Surrogate-model predictions

When La on Hf's site next to P on Hf's site in HfO2 (Pca21) is calculated with ML-estimated HSE06, the E_bind for La_Hf^-1 + P_Hf^-3 → (La_Hf-P_Hf)^-4 (positive if bound) is 0.11 eV.